Machine-learning estimates, not calculations

At the ML-predicted HSE06 level, a Ta(Zr)-Sr(Zr) pair in baddeleyite (ZrO2) (remark: shallow levels aren't counted) shows a (+1/-1) level relative to the valence band maximum of 1.09 eV.